Estimated by a model fitted to DFT

With surrogate r2SCAN+rVV10, we obtain for Pm-3m MgAg(111) on P6/mmm TiB2(0001) an interfacial work of separation of 3.2 J/m2.
Calculations on a film of Zr2Si (001) on PrH2 (111) with surrogate r2SCAN+rVV10 yield an interfacial work of separation of 2.1 J/m2.
With surrogate r2SCAN+rVV10, we obtain for a film of cubic CdS (110) on SrN6 (011) an interfacial work of separation of 0.5 J/m2.
Calculations on a film of ZnCN2 (110) on Ag2SeO4 (011) with surrogate r2SCAN+rVV10 yield an interfacial work of separation of 0.8 J/m2.